Ru7B3(11-20) on top of Mg2Ge(110) by ML-r²SCAN+rVV10 (remark: this method failed a lab check) → work of separation (WoS) 3.2 J m⁻²
YPO4(100) on top of BaCeO3(010) by ML-r²SCAN+rVV10 (remark: this method failed a lab check) → work of separation (WoS) 1.2 J m⁻²
ZnGeP2(110) on top of Bi2Te3(0001) by ML-r²SCAN+rVV10 (remark: this method failed a lab check) → work of separation (WoS) 0.3 J m⁻²
Pnma GeS(100) on I41md NbP(101) by ML-r²SCAN+rVV10 (remark: this method failed a lab check) → work of separation (WoS) 1.3 J m⁻²
SrS(100) on top of rhombohedral GeTe(11-20) by ML-r²SCAN+rVV10 (remark: this method failed a lab check) → work of separation (WoS) 0.4 J m⁻²
CoGe2(110) on top of Li3Sb(111), fit 3 by ML-r²SCAN+rVV10 (remark: this method failed a lab check) → work of separation (WoS) 1.4 J m⁻²
NiTe2(0001) on top of ZnSiO3(100) by ML-r²SCAN+rVV10 (remark: this method failed a lab check) → work of separation (WoS) 0.6 J m⁻²
P-3m1 CaI2(0001) on I-42d CuGaSe2(110) by ML-r²SCAN+rVV10 (remark: this method failed a lab check) → work of separation (WoS) 0.2 J m⁻²
AuSn(0001) on top of PbBrF(001) by ML-r²SCAN+rVV10 (remark: this method failed a lab check) → work of separation (WoS) 0.4 J m⁻²
P42/mnm CoGa3(001) on R3m Sb2TeSe2(0001) by ML-r²SCAN+rVV10 (remark: this method failed a lab check) → work of separation (WoS) 1.0 J m⁻²
WO3(001) on top of Ge(110) by ML-r²SCAN+rVV10 (remark: this method failed a lab check) → work of separation (WoS) 0.9 J m⁻²
Ti2O(10-10) on top of ZnAs(100) by ML-r²SCAN+rVV10 (remark: this method failed a lab check) → work of separation (WoS) 3.1 J m⁻²